Estimates, from a fitted model

# ML-estimated modulus of rigidity [GPa]; ML-estimated enthalpy of formation [eV per atom]
Ag$_{2}$Ga$_{0.01}$Ge$_{0.99}$O$_{3}$, 17.6 -1.01
Ta$_{0.25}$Nb$_{0.75}$Se$_{2}$, 26.8 -0.95
B1 S1 Sb2, 30.5 -0.20
Ba3 Bi2 [P$\bar{3}$m1, no. 164], 14.1 -1.07
Si$_{0.9}$Al$_{0.1}$O$_{1.972}$H$_{0.016}$, 47.1 -3.14
NaEuF4 [Fm-3m], 29.7 -3.80
K3 Mg1 Sb1 Se4, 9.4 -1.15
Cu3Si, 61 -0.09
Fe1 H1 S2, 16.3 -0.41
TiO$_{1.98}$Te$_{0.02}$, 95 -3.23
CoFeIr [Fm-3m], 83 -0.09
Li$_{0.6}$Na$_{0.4}$CoF$_{4}$, 28.4 -2.48
Ga1 H2, 9.5 0.05
Ag1 Ba1 F3 [Pm$\bar{3}$m, no. 221], 18.1 -2.88
Ag1 Dy1 Mg1 P2, 42.6 -0.95
Cs2ZnCr4H4O16, 12.2 -1.67
Ti0.2Sc0.8B1.97, 198 -1.03
BaPb2V2O8, 26.1 -2.31
H2 O2 Sr1, 19.6 -2.01
Co1.914Cu0.03Mo0.807Nb0.249 [Fd-3m], 105 -0.07
Al1 C1 Co2 [P6$_{3}$/mmc, no. 194], 92 -0.24
V0.79Fe1.21 [Pm-3m], 84 -0.13
Fe(BrO3)3, 17.7 -0.25
Se1 Zn3, 26.8 -0.33
C2 Hf3, 117 -0.99
Al1 N3 Sn4, 43.7 -0.21
Cd2 Ge1, 25.9 0.01
Al1 F12 K4 Sb1, 13.8 -3.12
B1 Mn1 Na1 O3, 40.0 -2.38
RbAlGeO4 [Pna21], 28.5 -2.61
Mg$_{2.85}$Cd$_{0.15}$Sb$_{1.4925}$Bi$_{0.4975}$Te$_{0.01}$, 14.6 -0.44
Mg2 O3, 98 -2.47